compound & space group & theory & RPBE adsorption energy of Cl [eV] \\
\hline
orthorhombic RuIr(0 0 1) & Pmma, no. 51 & ML-RPBE & -0.91 \\